Estimated by a model fitted to DFT

α-MoGe2(100) on hexagonal Tc(10-10) was studied in surrogate r2SCAN+rVV10, where its work of interfacial separation equals 3.86 J/m^2.

Ir(111) on top of AlPO4(10−12) was studied in surrogate r2SCAN+rVV10 (remark: this method failed a lab check: a work of adhesion's change between two substrates), where its work of separation (WoS) equals 0.83 J/m^2.

Within surrogate r2SCAN+rVV10, cubic MnO(100) on orthorhombic RuSb2(110) is found to have a work of interfacial separation of 0.79 J/m^2.

hexagonal Ni3N(0001) on orthorhombic Rb2Se3(110) was studied in surrogate r2SCAN+rVV10 (remark: this method failed a lab check: work of separation), where its work of interfacial separation equals 1.19 J/m^2.